LaAlₓSc₁₋ₓO₃ (x = 0.75)/PbZrₓGe₁₋ₓO₃ (x = 0.25) heterojunction, pseudomorphic on AgTaO₃(001)
functional: an ML model of a dielectric-dependent hybrid + spin-orbit coupling
remark: this method failed a lab check
CBM of PbZr₀.₂₅Ge₀.₇₅O₃ relative to LaAl₀.₇₅Sc₀.₂₅O₃: -1.97 eV

BaₓPb₁₋ₓSnO₃ (x = 0.5)/PbHfO₃ heterojunction, pseudomorphic on PbSnO₃(001)
functional: an ML model of a dielectric-dependent hybrid + spin-orbit coupling
remark: this method failed a lab check
CBM of PbHfO₃ relative to Ba₀.₅Pb₀.₅SnO₃: 1.17 eV

SrTiO₃/AgSbO₃ heterojunction, pseudomorphic on NdGaO₃(001)
functional: an ML model of a dielectric-dependent hybrid + spin-orbit coupling
remark: this method failed a lab check
CBM of AgSbO₃ relative to SrTiO₃: -2.08 eV

β-AlInₓGa₁₋ₓO₃ (x = 0.25)/β-(AlₓGa₁₋ₓ)₂O₃ (x = 0.75) heterojunction, pseudomorphic on β-Ga₂O₃(001)
functional: an ML model of a dielectric-dependent hybrid + spin-orbit coupling
remark: this method failed a lab check
CBM of β-Al₁.₅Ga₀.₅O₃ relative to β-AlIn₀.₂₅Ga₀.₇₅O₃: 0.72 eV

SrSnO3/SrTiO3 on LaScO3(001)
functional: an ML model of a dielectric-dependent hybrid + spin-orbit coupling
remark: this method failed a lab check
CBM of SrTiO₃ relative to SrSnO₃: 0.01 eV

SrSnO₃/CaHfO₃ heterojunction, pseudomorphic on KNbO₃(001)
functional: an ML model of a dielectric-dependent hybrid + spin-orbit coupling
remark: this method failed a lab check
CBM of CaHfO₃ relative to SrSnO₃: 2.51 eV

β-AlₓIn₁₋ₓGaO₃ (x = 0.5)/β-AlₓIn₁₋ₓGaO₃ (x = 0.75) heterojunction, pseudomorphic on β-Ga₂O₃(010)
functional: an ML model of a dielectric-dependent hybrid + spin-orbit coupling
remark: this method failed a lab check
CBM of β-Al₀.₇₅In₀.₂₅GaO₃ relative to β-Al₀.₅In₀.₅GaO₃: 0.64 eV

β-Al1.5Ga0.5O3/β-Al1.25In0.25Ga0.5O3 on β-Al1.5In0.5O3(001)
functional: an ML model of a dielectric-dependent hybrid + spin-orbit coupling
remark: this method failed a lab check
CBM of β-Al₁.₂₅In₀.₂₅Ga₀.₅O₃ relative to β-Al₁.₅Ga₀.₅O₃: -0.62 eV

LaScO₃/YGaₓLu₁₋ₓO₃ (x = 0.25) heterojunction, pseudomorphic on YLuO₃(001)
functional: an ML model of a dielectric-dependent hybrid + spin-orbit coupling
remark: this method failed a lab check
CBM of YGa₀.₂₅Lu₀.₇₅O₃ relative to LaScO₃: -0.03 eV

β-Al₀.₇₅In₀.₅Ga₀.₇₅O₃/β-AlGaO₃ heterojunction, pseudomorphic on β-Al₀.₇₅In₀.₅Ga₀.₇₅O₃(010)
functional: an ML model of a dielectric-dependent hybrid + spin-orbit coupling
remark: this method failed a lab check
CBM of β-AlGaO₃ relative to β-Al₀.₇₅In₀.₅Ga₀.₇₅O₃: 0.97 eV

YLuO₃/BaₓPb₁₋ₓTiO₃ (x = 0.5) heterojunction, pseudomorphic on PbHfO₃(001)
functional: an ML model of a dielectric-dependent hybrid + spin-orbit coupling
remark: this method failed a lab check
CBM of Ba₀.₅Pb₀.₅TiO₃ relative to YLuO₃: -3.32 eV

β-AlInₓGa₁₋ₓO₃ (x = 0.25)/β-AlGaO₃ heterojunction, pseudomorphic on β-Al₁.₂₅Ga₀.₇₅O₃(001)
functional: an ML model of a dielectric-dependent hybrid + spin-orbit coupling
remark: this method failed a lab check
CBM of β-AlGaO₃ relative to β-AlIn₀.₂₅Ga₀.₇₅O₃: 0.49 eV

β-Ga₂O₃/β-(AlₓGa₁₋ₓ)₂O₃ (x = 0.125) heterojunction, pseudomorphic on β-Al₀.₇₅Ga₁.₂₅O₃(2̄01)
functional: an ML model of a dielectric-dependent hybrid + spin-orbit coupling
remark: this method failed a lab check
CBM of β-Al₀.₂₅Ga₁.₇₅O₃ relative to β-Ga₂O₃: 0.18 eV

PbTiO3/K0.5Na0.5SbO3 on NdScO3(001)
functional: an ML model of a dielectric-dependent hybrid + spin-orbit coupling
remark: this method failed a lab check
CBM of K₀.₅Na₀.₅SbO₃ relative to PbTiO₃: -1.88 eV

SrHf0.25Ti0.75O3/Sr0.5Ca0.5Zr0.5Ti0.5O3 on PbSn0.75Ti0.25O3(001)
functional: an ML model of a dielectric-dependent hybrid + spin-orbit coupling
remark: this method failed a lab check
CBM of Sr₀.₅Ca₀.₅Zr₀.₅Ti₀.₅O₃ relative to SrHf₀.₂₅Ti₀.₇₅O₃: 0.56 eV

KTaO3/KTa0.25Nb0.75O3 on Ca0.5Pb0.5HfO3(001)
functional: an ML model of a dielectric-dependent hybrid + spin-orbit coupling
remark: this method failed a lab check
CBM of KTa₀.₂₅Nb₀.₇₅O₃ relative to KTaO₃: -0.59 eV